Estimates, from a fitted model

Each compound, then its ML-estimated elastic constant C11 [GPa]
Sb5.15Te1.85Mo3, 180
Fe5.98Ni1.02, 200
TaPb3, 90
fluorine, 6.3